| crystal | space group | functional | remark | highest phonon wavenumber at q = 0 (without LO–TO splitting) [cm^-1] |
|---|---|---|---|---|
| F$_{6}$Na$_{3}$Ni | Imm2, no. 44 | ML-r2SCAN+U | without LO-TO splitting | 571 |
| Cs$_{2}$F$_{6}$Ge | P-3m1, no. 164 | ML-r2SCAN0 | without LO-TO splitting | 616 |
| BaBi$_{2}$Sn$_{2}$ | R-3m, no. 166 | ML-r2SCAN+rVV10 | without LO-TO splitting | 132 |
| AuInSe$_{2}$ | I-42m, no. 121 | ML-r2SCAN+rVV10 | without LO-TO splitting | 237 |
| RbKReH9 | P-1 | ML-r2SCAN | without LO-TO splitting | 2116 |
| CdGa$_{2}$HfN$_{4}$ | Pmn2$_{1}$, no. 31 | ML-r2SCAN | without LO-TO splitting | 757 |
| FrKNaS$_{3}$Tb | C2/c, no. 15 | ML-r2SCAN+rVV10 | without LO-TO splitting | 290 |
| CsHgNdSe$_{6}$Zn$_{3}$ | P-42c, no. 112 | ML-r2SCAN+rVV10 | without LO-TO splitting | 239 |
| Ga$_{2}$SSe$_{2}$ | Pm, no. 6 | ML-r2SCAN+rVV10 | without LO-TO splitting | 380 |
| AgCl | P6$_{3}$mc, no. 186 | ML-r2SCAN+rVV10 | without LO-TO splitting | 201 |
| AlGa$_{7}$Gd$_{8}$O$_{24}$ | P-1, no. 2 | ML-HSEsol | without LO-TO splitting | 718 |
| Er$_{2}$NpO$_{6}$ | P4$_{2}$/mnm, no. 136 | ML-r2SCANh | without LO-TO splitting | 745 |
| MnO$_{8}$Se$_{2}$ | C2/m, no. 12 | ML-r2SCAN+rVV10 | without LO-TO splitting | 1024 |
| MnTi7O16 | P21/m | ML-PBE0 | without LO-TO splitting | 891 |
| In7SnBi5 | P4/mmm | ML-r2SCAN+rVV10 | without LO-TO splitting | 126 |
| Ti$_{4}$ZnZr | P4/mmm, no. 123 | ML-r2SCAN | without LO-TO splitting | 271 |